Approximate values: calculated results with some random noise added.

Note that the approximate r2SCAN meta-GGA E(Si site, 1st atomic layer of Si0.75Ge0.25) − E(main interface site) for Zn in place of Ge or Si at the interface of Si on Si0.75Ge0.25(001) (1.66×10¹⁴ per cm²) (remark: the alloy is an ordered stand-in) is about 0.1 eV.
The approximate HSE06 hybrid DFT number for the ΔE (substituting for N in bulk GaN, relative to the main interface site) of As_N at the In0.25Ga0.75N/GaN(0001) interface (2.85×10¹⁴ atoms/cm²) is about 0.5 eV.
The value we adopt for the approximate r2SCAN meta-GGA ΔE (substituting for N in GaN atomic layer 2, relative to the main interface site) of P_N at the In0.25Ga0.75N/GaN(0001) interface (2.85×10¹⁴ atoms/cm²) is 0.2 eV.
With exchange and correlation described by approximate HSE06 hybrid DFT, the energy change on moving the impurity from the main interface site to a substitutional site in the silicon interior for the Si/Si0.75Ge0.25(001) heterostructure with B replacing an interfacial Ge or Si atom (1.66×10¹⁴ atoms/cm²) (remark: the alloy is an ordered stand-in) is 0.1 eV.
In the approximate r2SCAN meta-GGA description of Cl_i at the GaAs/Ge(110) heterointerface (1.46×10¹⁴ atoms/cm²), the energy difference, interfacial interstitial minus principal interface site is about 0.0 eV.
